All results below come from a machine-learned surrogate that estimates what the named method would give; none is a calculation or measurement. Some random noise has been added.

The interfacial segregation energy (energy at the preferred interface site, taking the semiconductor interior as zero) obtained with ML-predicted r2SCAN for interstitial palladium at the buried interface of Sb (arsenic type)-covered SiGe(110) (remark: an idealized interface) is -1.30 eV.
For a H$_{\mathrm{i}}$-Ti$_{\mathrm{i}}$ pair in zinc blende ZnTe, ML-predicted HSE06 gives the binding energy (positive if they attract) (between neutral defects) as 2.0 eV.
Entry for a single tin atom replacing Si placed at the HfSi (FeB type)-on-SiGe(100) interface (remark: an idealized interface): ML-predicted r2SCAN segregation energy (final minus initial energy as the dopant leaves the semiconductor interior for the best interface site) = about 0.4 eV.
ML-predicted r2SCAN | a substitutional beryllium atom placed at the a-HfO2-on-Si3Ge(001) interface (remark: an idealized interface; a learned potential made the glass) | interface segregation energy (referenced to the dopant inside the semiconductor, negative if the best interface site attracts it) | about -0.9 eV
Modelling the interface between Cu(111) and RuO2(100) containing 6.3e14 boron atoms per square centimetre (remark: not checked against measurements) with ML-predicted r2SCAN, one finds that the relaxed separation work is 1.03 J m-2.
Result for a rhenium–nitrogen defect pair (Re_Ga–N_i) in beta-Ga2O3, ML-predicted HSE06 level, pairing energy (energy cost of separating the pair) for neutral pair from neutral constituents: 2.2 eV.
For the E_b (energy cost of separating the pair) for neutral defects of a complex of vanadium in an interstitial position and an Al dopant on a Ge site in zinc blende Si0.5Ge0.5 (F-43m, No. 216, ordered alloy phase), ML-predicted HSE06 yields 1.7 eV.
Result for Ni(001)/MgGa2O4(001) with 7.9e14 sulfur atoms per square centimetre between film and substrate (remark: this method failed a lab check: a work of adhesion's change between two substrates), ML-predicted r2SCAN+rVV10 level, work of separation (relaxed separated slabs minus the joined interface, per unit area, with the impurity on its preferred side): 0.49 J m-2.
Density functional theory with ML-predicted r2SCAN puts the bulk-to-interface segregation energy for the Y5Si3/Ge(100) heterointerface hosting platinum at an interstitial site (remark: an idealized interface) at about -4.5 eV.
With the ML-predicted HSE06 functional, the association energy (isolated defects minus complex) for neutral pair from neutral constituents for V<sub>Ge</sub>-C<sub>i</sub> in tetragonal GeO<sub>2</sub> works out to about 8.0 eV.
For reference, the ML-predicted r2SCAN+rVV10 relaxed work of adhesion for the CuAu(101)/TaC(001) junction incorporating 5.0e14 oxygen atoms per square centimetre (remark: this method has passed no lab check, and failed one on pairs that react) is about 1.19 J m-2.
As for the P-Mn pair (P_{N}–Mn_{i}) in zinc-blende BN, the association energy for neutral pair from neutral constituents (energy released on pairing) with ML-predicted HSE06 comes out at 1.2 eV.
